Surrogate-model predictions for real and hypothetical materials:

ML-r²SCAN+D3 run on a-As₄₃Si₃₅Se₂₂ (remark: a learned potential made the glass) finished: predicted band gap excluding tail states = 1.64 eV